Estimated by a model fitted to DFT

When a complex of I substituting for O and the Al_Hf substitutional defect at nearest-neighbour separation in monoclinic HfO2 is calculated with ML-predicted HSE06 (remark: shallow levels aren't counted), the ε(+6/+4) referenced to the valence band edge is 0.47 eV.